# Values estimated by a neural network for real and hypothetical materials (not calculations)

ML-r²SCAN+rVV10 predicts that a-Si13.2Zr11.9Hf5.4Y3.4O66.1 (remark: a learned potential made the glass) has a formation energy relative to the pure elements of -3.40 eV/atom.